Within ML-r2SCAN+rVV10, amorphous As26Ga28Te46 (remark: a learned potential made the glass) is found to have a Young modulus of 28.9 GPa.
amorphous Si0.9Zr0.1O0.8N0.8 was studied in ML-r2SCAN+rVV10 (remark: a learned potential made the glass), where its Young modulus equals 156 GPa.
amorphous Fe64La21W15 was studied in ML-r2SCAN (remark: a learned potential made the glass; the modulus is about 15% above a fully relaxed glass's), where its Young modulus equals 72 GPa.
Within ML-r2SCAN+rVV10, amorphous Ta2O5-SrO-Nb2O5 (42.5 mol% SrO and 11.8 mol% Nb2O5, balance Ta2O5) (remark: a learned potential made the glass) is found to have a Young modulus of 73 GPa.
Within ML-r2SCAN+rVV10, amorphous As35Te31Zr23Se11 (remark: a learned potential made the glass) is found to have a Young modulus of 31.3 GPa.
Within ML-r2SCAN+rVV10, amorphous Al2O3-La2O3-SiO2-Y2O3 (31.4 mol% La2O3, 30.5 mol% SiO2 and 5.9 mol% Y2O3, balance Al2O3) (remark: a learned potential made the glass) is found to have a Young modulus of 91 GPa.
amorphous La0.91Zr0.09O0.19N0.91 was studied in ML-r2SCAN+rVV10 (remark: a learned potential made the glass), where its Young modulus equals 63 GPa.
amorphous Ge13Te78Sn9 was studied in ML-r2SCAN+rVV10 (remark: a learned potential made the glass), where its Young modulus equals 21.3 GPa.
Co95P5 glass was studied in ML-r2SCAN (remark: a learned potential made the glass; the modulus is about 15% above a fully relaxed glass's), where its Young modulus equals 157 GPa.
amorphous Al79H21 (mass density 2.482 g cm⁻³) was studied in ML-r2SCAN+rVV10 (remark: a learned potential made the glass), where its Young modulus equals 117 GPa.
amorphous Bi48Se44Ag8 was studied in ML-r2SCAN+rVV10 (remark: a learned potential made the glass), where its Young modulus equals 27.3 GPa.
amorphous SiO2-GeO2-TiO2 (40 mol% GeO2 and 13 mol% TiO2, balance SiO2) was studied in ML-r2SCAN+rVV10 (remark: a learned potential made the glass), where its Young modulus equals 54 GPa.
amorphous Hf0.81Zr0.19O1.02N0.65 was studied in ML-r2SCAN+rVV10 (remark: a learned potential made the glass), where its Young modulus equals 162 GPa.
Within ML-r2SCAN+rVV10, amorphous Hf47Y32Zr21 oxynitride with 49% N (remark: a learned potential made the glass) is found to have a Young modulus of 137 GPa.
amorphous Te45Ge33Si11S11 was studied in ML-r2SCAN+rVV10 (remark: a learned potential made the glass), where its Young modulus equals 24.3 GPa.
Within ML-r2SCAN+rVV10, amorphous SiO2-La2O3-TiO2 (24.2 mol% La2O3 and 21.1 mol% TiO2, balance SiO2) (remark: a learned potential made the glass) is found to have a Young modulus of 79 GPa.
Within ML-r2SCAN, amorphous Fe48B29Ge12C11 (remark: a learned potential made the glass; the modulus is about 15% above a fully relaxed glass's) is found to have a Young modulus of 173 GPa.
Within ML-r2SCAN+rVV10, amorphous ZrO2-SiO2-Nb2O5 (25.7 mol% SiO2 and 11.7 mol% Nb2O5, balance ZrO2) (remark: a learned potential made the glass) is found to have a Young modulus of 103 GPa.
Within ML-r2SCAN, W50Fe33P17 glass (remark: a learned potential made the glass; the modulus is about 15% above a fully relaxed glass's) is found to have a Young modulus of 192 GPa.
Within ML-r2SCAN+rVV10, amorphous Hf50Si35Nb8La7 oxide (remark: a learned potential made the glass) is found to have a Young modulus of 98 GPa.
Within ML-r2SCAN+rVV10, amorphous Hf0.81Si0.19O0.96N0.69 (remark: a learned potential made the glass) is found to have a Young modulus of 157 GPa.
Within ML-r2SCAN+rVV10, amorphous Ag82Hf18 oxide (remark: a learned potential made the glass) is found to have a Young modulus of 69 GPa.
Within ML-r2SCAN+rVV10, amorphous Sb31Mo18Se51 (remark: a learned potential made the glass) is found to have a Young modulus of 29.9 GPa.
Within ML-r2SCAN+rVV10, amorphous Co52Si48 oxide (remark: a learned potential made the glass) is found to have a Young modulus of 67 GPa.